{"compound": "La2Lu2NBi2", "space_group": "I4/mmm, #139", "method": "ML-r2SCAN+rVV10", "bulk modulus [GPa]": 70}